ML-DFT-HSE06 predicts that a substitutional Dy impurity at the Ru site in RuP$_2$O$_7$ (P$\bar{1}$) (remark: further charges may be stable; 4f levels left out) has an E(+1/0) - E_VBM of 0.27 eV.
ML-DD-RSH-CAM predicts that the point defect B_{i} in trigonal B3C2N5 (P3m1, No. 156) (remark: further charges may be stable) has an E(+1/0) - E_VBM of 2.06 eV.
ML-DFT-HSE06 predicts that the point defect O_{F} in rhombohedral BaGeF6 (barium fluorogermanate) (R-3m, No. 166) (remark: further charges may be stable) has an E(+1/0) - E_VBM of 1.40 eV.
ML-DFT-HSE06 gives the point defect V_{As} in cubic indium gallium arsenide (InGaAs2) (F-43m, No. 216) (remark: further charges may be stable) an E(+1/0) - E_VBM of 0.59 eV.
ML-r2SCAN with HSE06 band edges gives Mo on Ta's site in HoTaO4 (C2/c) (remark: further charges may be stable; 4f levels left out) an E(+1/0) - E_VBM of 3.44 eV.
ML-r2SCAN with HSE06 band edges predicts that the point defect Li_{i} in cubic barium gallium niobium oxide (Ba2GaNbO6) (Fm-3m, No. 225) (remark: further charges may be stable) has an E(+1/0) - E_VBM of 4.14 eV.
ML-r2SCAN with HSE06 band edges gives the point defect S_{P} in orthorhombic sodium phosphide (NaP5) (Pnma, No. 62) (remark: further charges may be stable) an E(+1/0) - E_VBM of 1.14 eV.
ML-DFT-HSE06 predicts that the point defect Zn_{i} in cubic zinc beryllium telluride (Zn3BeTe4) (P-43m, No. 215) (remark: further charges may be stable) has an E(+1/0) - E_VBM of 1.40 eV.
ML-DD-RSH-CAM predicts that the point defect Be_{B} in rhombohedral MgSn(BO3)2 (R-3, No. 148) (remark: further charges may be stable) has an E(+1/0) - E_VBM of 1.79 eV.
ML-DFT-HSE06 gives the point defect Cl_{O} in tetragonal barium hafnium oxide (Ba2HfO4) (I4/mmm, No. 139) (remark: further charges may be stable) an E(+1/0) - E_VBM of 4.91 eV.
ML-r2SCAN with HSE06 band edges gives the point defect V_{O} in orthorhombic tin erbium oxide (SnEr2O4) (Pnma, No. 62) (remark: further charges may be stable; 4f levels left out) an E(+1/0) - E_VBM of 1.74 eV.
ML-r2SCAN with HSE06 band edges predicts that V on Pt's site in PtS (P42/mmc) (remark: further charges may be stable) has an E(+1/0) - E_VBM of 0.85 eV.